Within ML-r²SCAN+rVV10, SnNa<sub>2</sub>Br<sub>6</sub> (P4/mnc, #128) is found to have an electron DOS effective mass of 0.6 mₑ.

Sr<sub>2</sub>InSbAu<sub>2</sub>S<sub>6</sub> (P1, #1) was studied in ML-DFT-r2SCAN, where its electron DOS effective mass equals 0.8 mₑ.

Within ML-r²SCAN+rVV10, NiSrTeO<sub>6</sub> (P312, #149) is found to have an electron DOS effective mass of 6 mₑ.

Within ML-r²SCAN+U, MgInCrO4 (P41) is found to have an electron DOS effective mass of 0.4 mₑ.

Within ML-r²SCAN+rVV10, TlK<sub>2</sub>CsI<sub>4</sub> (P1, #1) is found to have an electron DOS effective mass of 1.4 mₑ.

Cu<sub>2</sub>AgLaF<sub>8</sub> (I-4, #82) was studied in ML-DFT-r2SCAN, where its electron DOS effective mass equals 12 mₑ.

BaCa(I2)2 (P-1) was studied in ML-DFT-r2SCAN, where its electron DOS effective mass equals 1.0 mₑ.

BiCrIBr (C2/m, #12) was studied in ML-r²SCAN+rVV10, where its electron DOS effective mass equals 1.9 mₑ.

Within ML-r²SCAN+rVV10, K<sub>19</sub>Cu<sub>3</sub>Sn<sub>6</sub>Po<sub>4</sub>Pd<sub>2</sub> (R32, #155) is found to have an electron DOS effective mass of 1.2 mₑ.

Within ML-DFT-r2SCAN, NaBi(SeO4)2 (C2/m) is found to have an electron DOS effective mass of 1.0 mₑ.

V<sub>2</sub>GaYO<sub>8</sub> (I-4m2, #119) was studied in ML-DFT-r2SCAN, where its electron DOS effective mass equals 2.2 mₑ.

Fe3Sr5O16 (Cm) was studied in ML-r²SCAN+U, where its electron DOS effective mass equals 7 mₑ.

ReSbOF<sub>10</sub> (Cmmm, #65) was studied in ML-r²SCAN+rVV10, where its electron DOS effective mass equals 26 mₑ.

Within ML-r²SCAN+rVV10, InLaK<sub>2</sub>Te<sub>4</sub> (I-42m, #121) is found to have an electron DOS effective mass of 0.6 mₑ.

Within ML-DFT-r2SCAN, Mo<sub>4</sub>GaLi<sub>2</sub>Rb<sub>3</sub>O<sub>16</sub> (I-42d, #122) is found to have an electron DOS effective mass of 6 mₑ.

Within ML-DFT-r2SCAN, AgNa<sub>2</sub>PS<sub>4</sub> (I-4, #82) is found to have an electron DOS effective mass of 1.9 mₑ.

Within ML-r²SCAN+rVV10, TlNaS<sub>5</sub> (Cm, #8) is found to have an electron DOS effective mass of 1.5 mₑ.

Within ML-DFT-r2SCAN, TiLaLiO<sub>4</sub> (Pbcm, #57) is found to have an electron DOS effective mass of 1.8 mₑ.

NaCdPSe4 (I-4) was studied in ML-r²SCAN+rVV10, where its electron DOS effective mass equals 1.5 mₑ.

Within ML-r²SCAN+rVV10, La3PoIBr3Cl3 (P3m1) is found to have an electron DOS effective mass of 7 mₑ.

Cr<sub>3</sub>AmAl<sub>4</sub>O<sub>12</sub> (C2, #5) was studied in ML-r²SCAN+U, where its electron DOS effective mass equals 13 mₑ.

Al<sub>2</sub>MgSe<sub>4</sub> (P-3m1, #164) was studied in ML-r²SCAN+rVV10, where its electron DOS effective mass equals 0.24 mₑ.

CuLa<sub>2</sub>Ac<sub>2</sub>LiO<sub>8</sub> (Pnma, #62) was studied in ML-DFT-r2SCAN, where its electron DOS effective mass equals 4 mₑ.

Within ML-DFT-r2SCAN, K4FeSb4Te3S6 (Cc) is found to have an electron DOS effective mass of 4 mₑ.

Within ML-r²SCAN+U, NiLu<sub>2</sub>GeO<sub>6</sub> (R-3, #148) is found to have an electron DOS effective mass of 8 mₑ.

NaHF<sub>2</sub> (sodium acid fluoride) (I4/mcm, #140) was studied in ML-DFT-r2SCAN, where its electron DOS effective mass equals 0.6 mₑ.

W<sub>3</sub>Np<sub>2</sub>Zr<sub>2</sub>N<sub>13</sub> (P2<sub>1</sub>/c, #14) was studied in ML-DFT-r2SCAN, where its electron DOS effective mass equals 2.4 mₑ.

La<sub>8</sub>CaSe<sub>4</sub>O<sub>9</sub> (R-3c, #167) was studied in ML-r²SCAN+rVV10, where its electron DOS effective mass equals 2.2 mₑ.

Within ML-DFT-r2SCAN, AgLaCaSe<sub>2</sub>S (Cmcm, #63) is found to have an electron DOS effective mass of 1.0 mₑ.

Within ML-r²SCAN+rVV10, Ca<sub>2</sub>BeB<sub>2</sub>Pb<sub>2</sub>S<sub>8</sub> (P-1, #2) is found to have an electron DOS effective mass of 1.4 mₑ.

Tl3Cd2ZnF9 (P-3m1) was studied in ML-r²SCAN+U, where its electron DOS effective mass equals 1.1 mₑ.

Within ML-DFT-r2SCAN, RbYOS (Pcca, #54) is found to have an electron DOS effective mass of 0.8 mₑ.